compound	symmetry	system	functional	remark	result
Sc₄GeS₂	I4₁/amd, No. 141	(310)-oriented surface	ML-DFT-r2SCAN	-	work function 3.3 eV
TiN(001) on Bi2O3(−101) (bismite structure)	-	-	ML-r²SCAN+rVV10 with HSE06 band edges	-	Schottky barrier Φn 0.7 eV
In0.0625Al0.0625Ga0.875N/Al0.8125Ga0.1875N on CdO(0001)	-	-	ML-HSE06 + SOC	this method failed a lab check	electron barrier from In₀.₀₆₂₅Al₀.₀₆₂₅Ga₀.₈₇₅N into Al₀.₈₁₂₅Ga₀.₁₈₇₅N 0.9 eV
YGdO₃	Cmcm, No. 63	-	ML-DFT-r2SCAN	without LO-TO splitting	ω_max(Γ) 623 cm-1
LaNb₃O₆	C2/c, No. 15	-	ML-r²SCANh	-	enthalpy of formation -3.0 eV per atom
CuAl2S4	I-4	-	ML-DFT-HSE06	-	estimated E_gap 0.0 eV
Li₄CaZr₃N₆	Cm, No. 8	-	ML-DFT-r2SCAN	-	modulus of rigidity 111 GPa
ZrZn₂ on a H-terminated diamond (100) substrate	-	-	ML-r²SCAN with HSE06 band edges	this method failed a lab check	Schottky barrier Φn 4.9 eV
bcc sodium (100)/trigonal magnesium bromide (0001) interface	-	-	ML-r²SCAN+rVV10 with HSE06 band edges	this method failed a lab check	Schottky barrier Φn 0.1 eV
La₃YAl₄O₁₂	Pm, No. 6	-	ML-r²SCAN+U and HSE06	-	static k value 22
Zr₅GeSb₂	I4/mcm, No. 140	(101)-oriented surface	ML-RPBE	-	energy of nitrogen adsorption with the revised Perdew–Burke–Ernzerhof (RPBE) functional -2.6 eV
cubic niobium carbide (100) grown on cubic barium zirconate (100)	-	-	ML-r²SCAN+rVV10	this method failed a lab check	ideal work of separation (W_sep) 1.7 J/m^2
CsBaCrH₆	P3m1, No. 156	(0001)-oriented surface	ML-DFT-r2SCAN	-	E_vac − E_VBM 3.1 eV
amorphous Ti69Nb31 oxide	-	-	ML-r²SCAN+rVV10	a learned potential made the glass	density (d) 4.2 g/cm³
Ga₀.₇₅In₀.₂₅Sb/Hg₀.₁₂₅Zn₀.₅₆₂₅Cd₀.₁₈₇₅Mg₀.₁₂₅Se heterojunction, strained to GaSb (001)	-	-	ML-HSE06 + SOC	this method failed a lab check	electron barrier from In₀.₂₅Ga₀.₇₅Sb into Hg₀.₁₂₅Zn₀.₅₆₂₅Cd₀.₁₈₇₅Mg₀.₁₂₅Se -0.3 eV
Suzuki phase Na₆CdCl₈	-	Se dopant on a Cl site	ML-DD-RSH-CAM	further charges may be stable	acceptor ionization energy (1-/0) 4.3 eV
Ca₄Nb₂O₉	P2₁/c, No. 14	H at an interstitial site	ML-DD-RSH-CAM	further charges may be stable	(0/1+) thermodynamic transition level above the valence band edge 5.2 eV
Cu₂HfTe₄	R3̄m, No. 166	-	ML-DFT-HSE06	-	estimated E_gap 0.0 eV
B₂₇-TiB (001) grown on hexagonal titanium diboride (101̄2), coincidence cell 4	-	-	ML-r²SCAN+rVV10	this method failed a lab check	ideal work of separation (W_sep) 5.8 J/m^2
CsBi5S8	C2/m	-	ML-r²SCAN+rVV10	-	modulus of rigidity 14 GPa
nickel monoaluminide (110) contact to germanium selenide monolayer	-	-	ML-r²SCAN+rVV10 with HSE06 band edges	this method failed a lab check	Schottky barrier Φn 1.0 eV
MnPdRhS₄	Imma, No. 74	-	ML-DFT-r2SCAN	-	compression modulus 98 GPa
SnFeS₃	P2₁2₁2, No. 18	-	ML-DFT-r2SCAN	-	modulus of rigidity 22 GPa
amorphous SiO2/HfO2 with an oxide layer of 75% Ca and 25% Ra	-	-	ML-DFT-r2SCAN	a learned potential made the glass; this method failed a lab check; the HfO2 is largely crystalline	gate threshold voltage shift -0.99 V
Ba₅Sb₄	Cmce, No. 64	Si at an interstitial site, under the most favorable growth conditions for the defect	ML-r²SCAN+rVV10 with HSE06 band edges	further charges may be stable	formation energy for EF in the middle of the band gap 1.7 eV
Ba3NiPb2O9	I4/mmm	-	ML-r²SCAN+U	-	modulus of rigidity 63 GPa
Sr3Ge6O9N4	P3	-	ML-DFT-r2SCAN	-	modulus of rigidity 38 GPa
Ga₀.₈₇₅Al₀.₁₂₅As/germanium heterojunction, strained to GaAs (001)	-	-	ML-HSE06 + SOC	this method failed a lab check	electron barrier from Al₀.₁₂₅Ga₀.₈₇₅As into Ge -0.1 eV
La3In on N-terminated diamond(110)	-	-	ML-DFT-r2SCAN	-	interface energy 4.0 J/m^2
LaIn2Fe6Mo2Pt10	P1	-	ML-DFT-r2SCAN	-	bare plasma frequency ωpl 2.5 eV
LuAlO3	R-3c	-	ML-r²SCANh	-	high-frequency dielectric constant 3.8
C₁₃H₁₃NOSe	P1̄, No. 2	(001)-oriented surface	ML-DFT-r2SCAN	-	surface energy γ 0.0 J/m^2